These calculated values have been blurred a little, so none is exact

According to approximate HSE06, a complex of a vacant aluminum site and a vacancy on the oxygen site in α-Al2O3 (remark: v_Al can rearrange into a lower defect) has an energy lowering upon pairing, v_Al(-3) + v_O(+2) → v_Al–v_O(-1) of 3.56 eV.
According to approximate HSE06, the nearest-neighbour pair of the Zr_Hf substitutional defect and a single Sr atom replacing Hf in monoclinic HfO2 has an energy gain upon Sr_Hf(-2) + Zr_Hf(0) → Sr_Hf–Zr_Hf(-2) of 0.1 eV.